Within ML-r2SCAN, PdCu on AlGaN2(0001) is found to have an interfacial energy per unit area (γ_int) of 1.34 J/m².